Formula & Functional & Remark & Formation energy [eV per atom] \\
\hline
amorphous Sb87Ti13 oxide & ML-r²SCAN & a learned potential made the glass & -1.88 \\
La$_2$O$_3$-Al$_2$O$_3$-Ta$_2$O$_5$ glass (36 mol% Al$_2$O$_3$ and 11 mol% Ta$_2$O$_5$, balance La$_2$O$_3$) & ML-r²SCAN & a learned potential made the glass & -3.42 \\
Te$_{69}$As$_{31}$ glass & ML-r2SCAN+D3 & a learned potential made the glass & 0.12 \\
SiO$_2$-MgO-Sc$_2$O$_3$ glass (41.8 mol% MgO and 2 mol% Sc$_2$O$_3$, balance SiO$_2$) & ML-r²SCAN & a learned potential made the glass & -2.95 \\
amorphous Si77Mg23 oxide & ML-r²SCAN & a learned potential made the glass & -2.91 \\
Se$_{43}$Si$_{42}$Ga$_{15}$ glass & ML-r2SCAN+D3 & a learned potential made the glass & -0.30 \\
La$_2$O$_3$-SiO$_2$-Ta$_2$O$_5$ glass (40.6 mol% La$_2$O$_3$ and 4.3 mol% Ta$_2$O$_5$, balance SiO$_2$) & ML-r²SCAN & a learned potential made the glass & -3.42 \\
Se$_{77}$Si$_{15}$Ge$_8$ glass & ML-r2SCAN+D3 & a learned potential made the glass & -0.20 \\
Se$_{70}$Sb$_{19}$Ge$_{11}$ glass & ML-r2SCAN+D3 & a learned potential made the glass & -0.13 \\
S$_{46}$As$_{25}$Si$_{17}$Ga$_6$Se$_6$ glass & ML-r2SCAN+D3 & a learned potential made the glass & -0.36 \\
Se$_{74}$S$_{14}$As$_6$Si$_6$ glass & ML-r2SCAN+D3 & a learned potential made the glass & -0.02 \\
Se$_{56}$Ge$_{28}$Sb$_{16}$ glass & ML-r2SCAN+D3 & a learned potential made the glass & -0.15 \\